crystal	theory	specific interface energy γi [J m⁻²]
PdCoO2 on an AlN (000-1) substrate	ML-r²SCAN	-3.69
HfSn on Ga2AsSb(001)	ML-r²SCAN	0.27
IrSi on Ga2AsSb(110)	ML-r²SCAN	1.05
NiSb2 on a c-BN (110) substrate	ML-r²SCAN	3.75
ZrPt3 on an InGaP2 (110) substrate	ML-r²SCAN	0.76
AuGa2 on a Si (001) substrate, with Mg segregation	ML-r²SCAN	0.69
Sc2Sb on a CdTe (001) substrate	ML-r²SCAN	-0.52
V3Si on a 4H-SiC (000-1) substrate	ML-r²SCAN	1.97
PtPb4 on an InP (001) substrate	ML-r²SCAN	0.63
Y5Ge3 on an InAlAs2 (001) substrate	ML-r²SCAN	-0.81
YSb on Si(110)	ML-r²SCAN	1.04
Ni4B3 on a Si (111) substrate	ML-r²SCAN	0.48
TiAl2 on a Si (111) substrate	ML-r²SCAN	0.94
VH2 on an AlN (000-1) substrate	ML-r²SCAN	1.62
Y2C on a BeTe (001) substrate	ML-r²SCAN	-0.86
MoIr on an AlSb (110) substrate	ML-r²SCAN	0.79
ErAs on an AlGaN2 (000-1) substrate	ML-r²SCAN	1.62
V3Sn on a SiGe (001) substrate	ML-r²SCAN	0.65
CoZn13 on a GaN (000-1) substrate	ML-r²SCAN	1.25
PtCoO2 on a Si (001) substrate	ML-r²SCAN	-4.82
La3Se4 on a diamond (110) substrate	ML-r²SCAN	4.26
ZrGa2 on Ge(111)	ML-r²SCAN	0.72
ScRu on a 3C-SiC (110) substrate	ML-r²SCAN	1.11
Ta2C on AlAs(001)	ML-r²SCAN	1.48
Mo2S3 on GaN(0001)	ML-r²SCAN	1.60
Ba on an AlGaAs2 (001) substrate	ML-r²SCAN	-1.98
Hf3Rh5 on a 6H-SiC (0001) substrate	ML-r²SCAN	1.57
HfNi2Ga on a Cd2SeTe (001) substrate	ML-r²SCAN	0.29
NiGa on a Si (111) substrate	ML-r²SCAN	0.38
TiNi on a diamond (001) substrate	ML-r²SCAN	2.85
MgIr2 on a BeTe (001) substrate	ML-r²SCAN	0.63
Hf2Cu on a Si (001) substrate, with In segregation	ML-r²SCAN	0.17